A fitted model's guesses for possibly hypothetical materials (not first-principles results)

The (010) surface of orthorhombic Au₅Mn₃ (space group #65) was studied in ML-r2SCAN meta-GGA, where its surface formation energy equals 1.2 J/m².

NaGaTi3O8 (space group P-1) was studied in ML-r²SCAN+U, where its effective mass of electrons equals 5 m₀.

Within ML-r²SCAN+rVV10, a-ZnLaOx (Zn:La = 75:25) (remark: a learned potential made the glass) is found to have a density of 5.8 g/cm^3.

Within ML-r2SCAN meta-GGA, hexagonal Ir₂La₃NiSn₃ (space group #189) is found to have a G-modulus of 46 GPa.

Within ML-HSE06 + spin-orbit coupling, In0.5625Ga0.4375As0.0625P0.9375/Al0.875Ga0.125As on GaAs0.0625P0.9375(001) (remark: this method failed a lab check) is found to have a conduction-band offset (Al₀.₈₇₅Ga₀.₁₂₅As minus In₀.₅₆₂₅Ga₀.₄₃₇₅As₀.₀₆₂₅P₀.₉₃₇₅) of -0.2 eV.

the LaH₂/GaP(001) contact was studied in ML-r2SCAN meta-GGA, where its interface energy E_int equals -0.7 J/m².

Within ML-r²SCAN+U, RbK2TcF8 (space group P2/m) is found to have an effective mass of electrons of 23 m₀.

Migration of the F vacancy in rhombohedral BiCaF₆ (space group #148) (ion charge: -1, path: the easiest) was studied in ML-r²SCAN on a learned potential's paths, where its migration barrier equals 0.4 eV.

The (110) surface of Ti3BO (space group Pnma) was studied in ML-r²SCAN+rVV10, where its surface formation energy equals 2.7 J/m².

tetragonal BeCd₃Mg₁₆S₂₀ (space group #82) was studied in ML-r²SCAN, without spin-orbit coupling, averaged at 300 K, over all directions, where its average hole effective mass equals 2.6 m₀.

Sb on Sn's site in Ag2ZnSnS4 (space group I-42m) was studied in ML-r²SCAN with HSE06 band edges (remark: further charges may be stable), where its (0/+) charge transition level above the VBM equals 0.8 eV.

Within ML-HSE06 hybrid DFT, tetragonal Bi₄Br₂MgS₆ (space group #139) is found to have an estimated Eg of 1.4 eV.

orthorhombic O₇Sr₂Ta₂ (space group #46) was studied in ML-r2SCAN meta-GGA (remark: without LO-TO splitting), where its highest-frequency Γ mode without LO–TO splitting equals 892 1/cm.

Within ML-r²SCAN+rVV10 with HSE06 band edges, Fm-3m YB12(110) on I-42d CdSnP2(110) (remark: this method failed a lab check) is found to have an electron barrier height of 0.3 eV.

Within ML-r²SCAN+rVV10, the B₂O₃(011̄1)–Pd(001) interface (remark: this method failed a lab check) is found to have a separation work of 0.5 J/m².

Ru and Ti on each other's sites in TiRuC2 (space group P4/mmm) (charge: 0) was studied in ML-r2SCAN meta-GGA, where its total energy change on exchanging the positions of two nearby atoms equals 0.4 eV.

Within ML-r2SCAN meta-GGA, rhombohedral AuIn₉La₄Sr₅ (space group #146) is found to have a formation enthalpy of -0.6 eV per atom.

The (112̄0) surface of rhombohedral AgLi₃Zn (space group #160) was studied in ML-r2SCAN meta-GGA, where its work function equals 3.4 eV.

the CdF₂(110)–RuAl(110) interface was studied in ML-r²SCAN+rVV10 with HSE06 band edges, where its electron barrier height equals 0.2 eV.

Sr8ZnPd3Pt3Rh6 (space group R3m) was studied in ML-r²SCAN+rVV10, where its G-modulus equals 34 GPa.

amorphous Si60Ca17Ta12B11 oxide was studied in ML-r²SCAN with HSE06's shift (remark: a learned potential made the glass; this method failed a lab check), where its estimated Tauc-plot optical bandgap equals 5.6 eV.

Within ML-r2SCAN meta-GGA, rhombohedral Al₁₀CaMgScSr₃ (space group #160) is found to have a formation enthalpy of -0.3 eV per atom.

Within ML-r²SCAN+rVV10, an orthorhombic Zr₃AlN(001)/orthorhombic Si₂N₂O(010) stack (remark: this method failed a lab check) is found to have an ideal work of separation (W_sep) of 2.9 J/m².

NiMnAsO6 (space group P-31c) was studied in ML-r²SCAN+U, where its compression modulus equals 177 GPa.

a-Si–S (35 at.% Si and 65 at.% S) was studied in ML-r2SCAN meta-GGA (remark: a learned potential made the glass), where its static dielectric constant equals 4.8.

Ba6Se5 (space group Cmcm) was studied in ML-r2SCAN meta-GGA, where its plasma energy equals 1.2 eV.

orthorhombic SSc₄ (space group #64) was studied in ML-r2SCAN meta-GGA (remark: without LO-TO splitting), where its highest-frequency Γ mode without LO–TO splitting equals 318 1/cm.

Within ML-r2SCAN meta-GGA, Sr6Ag5 (space group Pnnm) is found to have an estimated Eg of 0.0 eV.

Within ML-HSE06 + spin-orbit coupling, the In₀.₆₂₅Al₀.₃₇₅P/Al₀.₂₅Ga₀.₇₅P₀.₂₅Sb₀.₇₅ interface on InP(001) (remark: this method failed a lab check) is found to have a conduction-band offset (Al₀.₂₅Ga₀.₇₅P₀.₂₅Sb₀.₇₅ minus In₀.₆₂₅Al₀.₃₇₅P) of 0.2 eV.

Within ML-r2SCAN meta-GGA, the (101̄) surface of monoclinic MgO₆SnY₂ (space group #14) (from the bulk band edges) is found to have a VBM depth below vacuum of 6.7 eV.

tetragonal Fe₅Ga₄S₁₆Sc₂ (space group #79) was studied in ML-r²SCAN+rVV10, where its plasma energy equals 0.5 eV.

Within ML-r²SCAN+rVV10, amorphous Si75O25 oxynitride with 38% N (remark: a learned potential made the glass) is found to have an E of 119 GPa.